an ML model of an optimally tuned hybrid with spin-orbit coupling predicts that Th(TeO3)(TeO4) (P21/c) has a predicted band gap of 4.96 eV.